Surrogate-model predictions

Calculations on tungsten in place of one aluminum atom next to a Ni_i interstitial in θ-Al2O3 with ML-estimated HSE06 yield a binding energy (positive if they attract) (W_Al(+1) + Ni_i(0) → W_Al–Ni_i(+1)) of 0.75 eV.
With surrogate HSE06, we obtain for Ba on Ge's site next to Ga on Ge's site in zinc-blende SiGe (F-43m) (an ordered alloy) a binding energy associated with Ba_Ge(+1) + Ga_Ge(-1) → Ba_Ge–Ga_Ge(0) of 0.61 eV.
With estimated HSE06, we obtain for the Si-on-O substitution and one Al atom in place of a host Hf atom on neighbouring sites in HfO2 (Pca21) (remark: shallow levels aren't counted) a location of ε(+3/+1) above the valence band edge of 3.22 eV.
With ML-estimated r2SCAN, we obtain for Cd substituting Si and migrating via a Si vacancy in fluorite-type NiSi2 a migration barrier of 1.86 eV.
Calculations on As migration by the vacancy mechanism in TiO2 (I41/amd) (anatase, on O's site, paired with a vacancy of O, charge +1) with ML-estimated r2SCAN yield a diffusion barrier of 2.29 eV.
Calculations on a Na_Cu substitution beside cadmium at a copper site in cuprite Cu2O with ML-predicted HSE06 yield a charge-conserving binding energy for Cd_Cu(0) + Na_Cu(0) → Cd_Cu–Na_Cu(0) of 0.12 eV.
Calculations on the Sb_Sc substitutional defect adjacent to Sb substituting for Sc in cubic Sc2O3 (Ia-3) with ML-predicted HSE06 yield a binding energy, neutral complex from neutral partners of 0.37 eV.
Calculations on the Ga_C-Si_C pair in diamond with estimated HSE06 yield a binding energy evaluated at mid-gap of -2.75 eV.
Calculations on B at a site normally held by Al immediately neighbouring Se at a site normally held by N in wurtzite AlN (P63mc) with ML-HSE06 (remark: shallow levels aren't counted) yield a location of ε(+1/0) above the valence band edge of 5.13 eV.
Calculations on a zirconium atom occupying a silicon site beside magnesium at a silicon site in β-Si3N4 (P63/m) with surrogate HSE06 yield a charge-conserving binding energy for Mg_Si(-2) + Zr_Si(0) → Mg_Si–Zr_Si(-2) of 0.06 eV.
Calculations on the +1 state of the interstitial Pd atom in zinc-blende ZnTe with estimated r2SCAN yield a migration barrier of 0.32 eV.
Calculations on the nearest-neighbour configuration of the Se-on-N substitution and one Cd atom in place of a host Ga atom in wurtzite GaN with ML-estimated HSE06 yield a stabilization energy of the pair in Cd_Ga(-1) + Se_N(+1) → Cd_Ga–Se_N(0) of 0.56 eV.
Calculations on Pd interstitial with charge 0 in In2O3 (Ia-3) (bixbyite) with ML-estimated r2SCAN yield a migration enthalpy of 0.8 eV.
With ML-HSE06, we obtain for the P_F-Zr_Ca pair in fluorite CaF2 a binding energy of the complex formed via P_F(-1) + Zr_Ca(+2) → P_F–Zr_Ca(+1) of 2.49 eV.
Calculations on the C_Zr-Ca_Zr complex in monoclinic ZrO2 with ML-HSE06 yield a binding energy (positive if they attract) (C_Zr(+1) + Ca_Zr(0) → C_Zr–Ca_Zr(+1)) of 1.42 eV.
Calculations on the Ag_Si-N_Si pair in diamond cubic Si (Fd-3m) with surrogate HSE06 (remark: shallow levels aren't counted) yield a ε(0/-1) referenced to the valence band edge of 0.68 eV.
Calculations on the La_W-Sr_W complex in tungstenite (WS2) (P63/mmc) with ML-predicted HSE06 (remark: shallow levels aren't counted) yield a -1/-2 level, VBM-referenced of 1.12 eV.
With ML-estimated HSE06, we obtain for Ge on In's site next to Hf on In's site in CuAu-I ordered InGaAs2 (an ordered alloy) an energy released by the reaction Ge_In(+1) + Hf_In(+1) → Ge_In–Hf_In(+2) of -0.28 eV.
Calculations on N on As's site next to interstitial vanadium (V, which isn't a vacancy) in zinc-blende AlAs (F-43m) with ML-estimated HSE (remark: shallow levels aren't counted) yield a (0/−1) CTL above the VBM of 1.95 eV.
With surrogate HSE06, we obtain for Ta substituting for B paired with a Cu interstitial in bulk hexagonal BN (remark: shallow levels aren't counted) a +3/+2 ionization level above the VBM of 1.46 eV.
With estimated r2SCAN, we obtain for interstitial Mo with charge +4 in hafnon, HfSiO4 a migration energy of 1.17 eV.
With surrogate HSE06, we obtain for the first-neighbour pair formed by the V_La defect and Ga on the Al sublattice in rhombohedral LaAlO3 (R-3c) (remark: shallow levels aren't counted) a depth of the +2/+1 level below the CBM of 5.17 eV.
Calculations on a single K interstitial as a nearest neighbour of an extra K atom between lattice sites in sinoite (Si2N2O) with ML-HSE06 (remark: shallow levels aren't counted) yield a transition level for 0/-2 relative to the VBM of 6.32 eV.
Calculations on the nearest-neighbour configuration of Ni occupying one Ga site and the Se-on-As substitution in zinc-blende GaAs with estimated HSE06 yield a binding energy of the pair in charge state 0 of 0.47 eV.